Values estimated by a neural network for possibly hypothetical materials (not simulated directly):

Ta(110) on KCl(001) (rock salt structure) by ML-r2SCAN+rVV10 with HSE06 band edges -> Schottky barrier to the conduction band 1.9 eV
MgIn2SiN4 [Pc], neutral N vacancy, N-rich by ML-r2SCAN meta-GGA -> energy of formation 2.7 eV
Mg3Zr3Sc3Zn3N2 [Cm] by ML-r2SCAN+rVV10 -> bulk modulus B 92 GPa
Cs3Na2Li11Ag2P6 [Pm] by ML-HSE06 hybrid DFT -> predicted band gap 1.4 eV
La$_2$Au$_4$SbAs$_3$ [P-4m2] by ML-HSE06 hybrid DFT -> predicted band gap 0.0 eV
a-Sc$_2$Sn$_2$O$_7$/GaN interface by ML-r2SCAN with hybrid band edges (remark: a learned potential made the glass; this method failed a lab check) -> conduction band offset (barrier for electrons) 0.0 eV
Hf$_{18}$Sn$_{14}$P$_4$Pd$_{16}$Ru [I-42m], (101)-oriented surface by ML-r2SCAN meta-GGA -> E$_{surf}$ 1.7 J m⁻²
Ba$_2$CeTc$_2$C$_6$ [Fddd] by ML-r2SCAN meta-GGA -> ΔH$_f$ -0.2 eV/atom
YLiGe [P-62m], neutral vacancy on the lithium sublattice, Li-rich by ML-r2SCAN meta-GGA -> energy of formation 1.4 eV
Sc$_2$In$_2$Mo$_4$As$_3$C$_3$ [P-42m] by ML-DFT-LDA -> predicted band gap 0.0 eV
Fe9Pt12Rh [Pm-3m] by ML-r2SCAN, quasi-harmonic to first order -> average linear CTE at 300 K (r2SCAN) 10 ppm/°C
amorphous (ZrO$_2$)$_{0.811}$(La$_2$O$_3$)$_{0.081}$(SiO$_2$)$_{0.108}$ by ML-r2SCAN+rVV10 (remark: a learned potential made the glass) -> volumetric mass density 5.4 g/cm³